Learned estimates of DFT results for possibly hypothetical materials (not first-principles results):

ML-r2SCAN+rVV10 predicts that NbPdSe7 in R3 has a bulk modulus of 30 GPa.
ML-r²SCAN gives RbPu₂O₆ in #227 a bulk modulus of 108 GPa.
ML-r2SCAN+U gives Ba₄SrMn₃Fe₃Cu₃O₂₀ in #4 a bulk modulus of 133 GPa.
ML-r²SCAN predicts that LaReGa in #14 has a bulk modulus of 94 GPa.
ML-r²SCAN gives Hf3Sc2N5 in Cmmm a bulk modulus of 255 GPa.
ML-r²SCAN gives FrClO₄ in #130 a bulk modulus of 17 GPa.
ML-r2SCAN+rVV10 predicts that Ca7Zr7V5Si9Ge in P3m1 has a bulk modulus of 76 GPa.
ML-r²SCAN gives NiCu₅Al₂ in #123 a bulk modulus of 160 GPa.
ML-r²SCAN gives CrRu₂Pt in #123 a bulk modulus of 255 GPa.
ML-r²SCAN gives SmTi₄N₆ in #12 a bulk modulus of 215 GPa.
ML-r²SCAN predicts that LaCu₃Rh₄O₁₂ in #204 has a bulk modulus of 232 GPa.
ML-r2SCAN+rVV10 predicts that Cd₂SbN₃ in #36 has a bulk modulus of 129 GPa.
ML-r2SCAN+rVV10 predicts that Y₂ScGa₁₈ in #2 has a bulk modulus of 72 GPa.
ML-r²SCAN predicts that Ac₂LaIn₃Te₃O₁₈ in #1 has a bulk modulus of 135 GPa.
ML-r²SCAN predicts that Sm₂Cr₂C₃ in #12 has a bulk modulus of 142 GPa.
ML-r2SCAN+rVV10 predicts that CuSb₂ in #205 has a bulk modulus of 78 GPa.